Approximate values: calculated results with some random noise added.

The work of separation W_sep that approximate r²SCAN+rVV10 assigns to a Cmcm TaB(010)/R-3c Cr2O3(01-12) junction (remark: this method failed a lab check: work of separation) is 3.6 J/m^2.
Approximate r²SCAN+rVV10 work of separation W_sep for P63/mmc CaIn2P2(0001) on P-3m1 La2O3(0001): 0.45 J/m^2.
For the work of separation W_sep of a Pca2_1 HfO2(110)/F-43m GaAs(110) junction, approximate r²SCAN+rVV10 yields 1.03 J/m^2.
For the work of separation W_sep for R-3m HgIn(01-12) on R-3m Bi4Se3(0001), the approximate r²SCAN+rVV10 value is 0.25 J/m^2.
